Surrogate-model predictions

Crystal & System & Theory & Result \\
\hline
zinc-blende GaAs & Cl in place of one As atom next to N replacing an As atom & estimated HSE06 & binding energy evaluated at mid-gap 0.16 eV \\
4H-SiC & first-neighbour pair formed by the Se_C substitutional defect and substitutional Ti on the Si site & estimated HSE06 & binding energy (positive if they attract) (Se_C(0) + Ti_Si(0) → Se_C–Ti_Si(0)) 1.33 eV \\